CeTaAl [#1] was studied in ML-DFT-r2SCAN, where its shear modulus μ equals 41 GPa. Na₃Zn₃Cd₁₄As₃P₂₀ [#119] was studied in ML-DFT-r2SCAN, where its shear modulus μ equals 29 GPa.